# Neural-network predictions for possibly hypothetical materials (not first-principles results)

When Ca<sub>3</sub>Fe<sub>2</sub>(TeO<sub>3</sub>)<sub>6</sub> (space group R-3c) is calculated with ML-r²SCAN+U and HSE06, the electronic dielectric constant is 3.90. When Mg<sub>3</sub>Al<sub>7</sub>Si<sub>4</sub>O<sub>22</sub> (space group Amm2) is calculated with ML-r2SCAN, the r2SCAN electronic dielectric constant is 2.79. We ran ML-r2SCAN on GaAlP<sub>2</sub> (space group Pna2<sub>1</sub>) and found that its electronic dielectric constant is 8.4. When PuTiO<sub>3</sub>Cl (space group C2/m) is calculated with ML-PBE0, the electronic dielectric constant is 4.38. When Ba<sub>4</sub>InTaO<sub>8</sub> (space group Cmmm) is calculated with ML-r2SCAN, the r2SCAN electronic dielectric constant is 4.11. We ran ML-r2SCAN on Ag<sub>2</sub>WO<sub>4</sub> (space group P1) and found that its electronic dielectric constant is 5.00. When HoAlO<sub>3</sub> perovskite is calculated with ML-r2SCAN, the electronic dielectric constant is 3.82. When Y2B8O15 (space group P-1) is calculated with ML-HSE06, the electronic dielectric constant is 2.80.